Machine-learning estimates for real and hypothetical materials (not simulated directly).

[ML-DFT-HSE06] MoCr2Al (P42/mmc): estimated band gap = 0.0 eV
[ML-DFT-r2SCAN] HfZr4N (C2/c): resistivity at 300 K = 95 μΩ cm
[ML-r²SCAN+rVV10] Ag2GaAlTe4 (I-4): mean lattice thermal conductivity with one isotope of each element at 300 K by the Boltzmann equation in r2SCAN = 1.6 W/(m K)
[ML-r²SCAN+U] BaLaNb2O6 (Cm): estimated band gap = 0.0 eV
[ML-DFT-r2SCAN] tantalum aluminum indium oxide glass (Ta0.7Al0.2In0.1O2.2) (remark: a learned potential made the glass): static dielectric constant = 15
[ML-DFT-r2SCAN] Mg2Mn3Ge8RuRh14 (R-3m): estimated band gap = 0.0 eV
[ML-r²SCAN with HSE06 band edges] GaCuSeS (I212121), cobalt on the gallium site (Co_{Ga}), in the growth that favours it most (remark: further charges may be stable): formation energy with Fermi level in mid gap = 0.0 eV
[ML-DFT-r2SCAN] RhGa/CdTe (001): interface energy = 0.9 J/m²
[ML-DFT-r2SCAN] Hf6Zr4SnO21 (P-1): shear modulus = 84 GPa
[ML-DFT-r2SCAN] Al38.6Y6.8O27.3N27.3 glass (remark: a learned potential made the glass): static dielectric constant = 11
[ML-DFT-r2SCAN] In6ZnAg16B8PoS32 (I-4): formation energy = -0.4 eV/atom
[ML-DFT-HSE06] Nd4Si2O7Se3 (I41/amd) (remark: 4f levels left out): estimated band gap = 3.3 eV
[ML-HSE06 + spin-orbit coupling] InP0.6875As0.3125/Ga0.9375In0.0625Sb heterostructure, pseudomorphic on InAs0.9375P0.0625(110) (remark: this method failed a lab check): hole barrier from the first layer into the second = -0.9 eV
[ML-DFT-r2SCAN] Bi7YSi8O28 (C2), (10-2)-oriented surface: surface energy = 0.8 J/m2
[ML-HSE06 + spin-orbit coupling] Cd0.75Zn0.25Se/CdS heterostructure, pseudomorphic on In0.5Al0.5As0.625P0.375(110) (remark: this method failed a lab check): hole barrier from the first layer into the second = 0.7 eV
[ML-r²SCAN+rVV10] 2L-FeTe (remark: this method failed a lab check): work of separation = 0.32 J/m²